Machine-learning estimates, not calculations

[estimated HSE06] theta-Al2O3, complex of the Al vacancy and substitutional C on the Al site at nearest-neighbour separation: binding energy (positive if they attract) (C_Al(+1) + v_Al(-2) → C_Al–v_Al(-1)) = 1.89 eV
[ML-estimated HSE06] 4H-SiC (P63mc), In_Si-K_i pair: energy lowering upon pairing, In_Si(-1) + K_i(+1) → In_Si–K_i(0) = 0.64 eV
[ML-predicted HSE06] monoclinic HfO2, Ba_Hf-Na_Hf complex: binding energy of the pair in charge state -3 = 1.32 eV
[estimated HSE06] α-quartz SiO2, N_O-Sc_Si pair: association energy for N_O(-1) + Sc_Si(-1) → N_O–Sc_Si(-2) = -1.61 eV
[ML-HSE06] monoclinic ZrO2, nitrogen substituting for oxygen beside substitutional boron on the zirconium sublattice: fixed-charge binding energy for B_Zr(-1) + N_O(-1) → B_Zr–N_O(-2) = 0.1 eV
[estimated HSE06] β-Ga2O3, Li_i-Li_i complex: binding energy of the pair in charge state +2 = -0.19 eV